1. Pnnm OsP2(101) on P42/mnm TiO2(101): ML-r2SCAN+rVV10 with HSE06 band edges ΔEv (OsP₂ relative to TiO₂) 2.30 eV
2. Pnnm RuP2(010) on P4/nmm Ba2OTe(001): ML-r2SCAN+rVV10 with HSE06 band edges ΔEv (RuP₂ relative to Ba₂OTe) -0.08 eV
3. spinel MgIn₂S₄(100)/cubic BaSnO₃(100) heterointerface: ML-r2SCAN+rVV10 with HSE06 band edges ΔEv (MgIn₂S₄ relative to BaSnO₃) 0.68 eV
4. tetragonal TmOI(001)/orthorhombic ScAlO₃(001) heterointerface: ML-r2SCAN+rVV10 with HSE06 band edges (remark: 4f levels left out) ΔEv (TmOI relative to ScAlO₃) 0.60 eV
5. tetragonal BaO₂(110)/hexagonal TlInS₂(101̄4) heterointerface, coincidence cell 2: ML-r2SCAN+rVV10 with HSE06 band edges ΔEv (BaO₂ relative to TlInS₂) -0.98 eV
6. cubic CdTe(110)/HfSiTe₄(010) [Cmc2₁] heterointerface: ML-r2SCAN+rVV10 with HSE06 band edges ΔEv (CdTe relative to HfSiTe₄) -0.62 eV
7. P-4m2 AlInP2(100) [zincblende (110)] on P63mc AlN(10-10): ML-r2SCAN+rVV10 with HSE06 band edges ΔEv (AlInP₂ relative to AlN) 1.94 eV
8. P-43m Cu3VSe4(110) on Pm-3m CsCl(110): ML-r2SCAN+rVV10 with HSE06 band edges ΔEv (Cu₃VSe₄ relative to CsCl) 2.68 eV
9. cubic CuCl(100)/cubic BAs(110) heterointerface, coincidence cell 3: ML-r2SCAN+rVV10 with HSE06 band edges ΔEv (CuCl relative to BAs) -0.63 eV
10. Fm-3m Rb2O(100) on P3121 Se(10-10): ML-r2SCAN+rVV10 with HSE06 band edges ΔEv (Rb₂O relative to Se) 0.31 eV
11. cubic Na₂Se(111)/InSe(0001) [P6₃/mmc] heterointerface: ML-r2SCAN+rVV10 with HSE06 band edges ΔEv (Na₂Se relative to InSe) 0.76 eV
12. F-43m ZnTe(110) on Pbcn AlTaO4(010): ML-r2SCAN+rVV10 with HSE06 band edges ΔEv (ZnTe relative to AlTaO₄) 2.57 eV
13. rhombohedral BiI₃(0001)/cubic CaTe(100) heterointerface: ML-r2SCAN+rVV10 with HSE06 band edges ΔEv (BiI₃ relative to CaTe) -2.09 eV
14. tetragonal WO₃(001)/orthorhombic BaZnF₄(010) heterointerface: ML-r2SCAN+rVV10 with HSE06 band edges ΔEv (WO₃ relative to BaZnF₄) 0.15 eV
15. Im-3 IrP3(110) on Fm-3m CaO(100): ML-r2SCAN+rVV10 with HSE06 band edges ΔEv (IrP₃ relative to CaO) 3.30 eV
16. orthorhombic SrZrO₃(010)/cubic Ag₂O(100) heterointerface: ML-r2SCAN+rVV10 with HSE06 band edges ΔEv (SrZrO₃ relative to Ag₂O) -0.91 eV
17. cubic InSb(110)/orthorhombic LaOS(201) heterointerface: ML-r2SCAN+rVV10 with HSE06 band edges ΔEv (InSb relative to LaOS) 0.93 eV
18. tetragonal Ba₂ZnN₂(001)/rhombohedral Cs₂O(0001) heterointerface: ML-r2SCAN+rVV10 with HSE06 band edges ΔEv (Ba₂ZnN₂ relative to Cs₂O) 0.33 eV
19. P-6m2 GaSe(0001) on Fd-3m C(111), fit 2: ML-r2SCAN+rVV10 with HSE06 band edges ΔEv (GaSe relative to C) 1.00 eV
20. orthorhombic PtO₂(100)/rhombohedral AgScO₂(011̄2) heterointerface, coincidence cell 4: ML-r2SCAN+rVV10 with HSE06 band edges ΔEv (PtO₂ relative to AgScO₂) 0.16 eV
21. R-3m Sr2NBr(10-14) on P63/mmc MoS2(0001): ML-r2SCAN+rVV10 with HSE06 band edges ΔEv (Sr₂NBr relative to MoS₂) 0.55 eV
22. tetragonal AgAlS₂(110)/cubic FeSi(100) heterointerface: ML-r2SCAN+rVV10 with HSE06 band edges ΔEv (AgAlS₂ relative to FeSi) -0.76 eV
23. I-42d ZnCN2(110) on P21/c La2Si2O7(001): ML-r2SCAN+rVV10 with HSE06 band edges ΔEv (ZnCN₂ relative to La₂Si₂O₇) 1.07 eV
24. rhombohedral CuGaO₂(011̄2)/monoclinic BaTi₂O₅(101̄) heterointerface: ML-r2SCAN+rVV10 with HSE06 band edges ΔEv (CuGaO₂ relative to BaTi₂O₅) 1.71 eV
25. phase III KNO₃(112̄0)/cubic LuNiSb(100) heterointerface: ML-r2SCAN+rVV10 with HSE06 band edges ΔEv (KNO₃ relative to LuNiSb) -4.72 eV
26. F-43m CdTe(100) on Pbam PbZrO3(001): ML-r2SCAN+rVV10 with HSE06 band edges ΔEv (CdTe relative to PbZrO₃) 1.34 eV
27. orthorhombic Ag₂GeO₃(001)/cubic BaSnO₃(100) heterointerface, coincidence cell 3: ML-r2SCAN+rVV10 with HSE06 band edges ΔEv (Ag₂GeO₃ relative to BaSnO₃) 1.18 eV
28. rhombohedral KYS₂(0001)/trigonal ThCu₂P₂(0001) heterointerface: ML-r2SCAN+rVV10 with HSE06 band edges ΔEv (KYS₂ relative to ThCu₂P₂) 0.14 eV
29. tetragonal Cu₂ZnGeS₄(001)/tetragonal Ca₃BN₃(110) heterointerface: ML-r2SCAN+rVV10 with HSE06 band edges ΔEv (Cu₂ZnGeS₄ relative to Ca₃BN₃) -0.85 eV
30. cubic SiGe(110)/tetragonal HgCdTe₂(001) [zincblende (100)] heterointerface: ML-r2SCAN+rVV10 with HSE06 band edges ΔEv (SiGe relative to HgCdTe₂) 0.41 eV
31. Pm-3m SrTiO3(100) on P63mc GaN(11-20): ML-r2SCAN+rVV10 with HSE06 band edges ΔEv (SrTiO₃ relative to GaN) -1.08 eV
32. Cmce KO(110) on P63/mmc MoTe2(0001): ML-r2SCAN+rVV10 with HSE06 band edges ΔEv (KO relative to MoTe₂) -0.09 eV